| Formula | Space group | System | Theory | Result |
|---|---|---|---|---|
| PbGe₇O₁₆ | #1 | - | ML-r2SCAN and HSE06 | static relative permittivity 5.94 |
| Na₂Li₄B₂C₄O₁₅ | #42 | (010)-oriented surface | ML-r²SCAN | surface energy σ 0.50 J/m² |
| CsAg₂AlF₆ | #148 | - | ML-r²SCAN | hole effective mass m_h* 22.1 m_0 |
| NbGaCoMo₆S₂₀ | #11 | - | ML-r2SCAN+rVV10 | Drude plasma frequency 0.88 eV |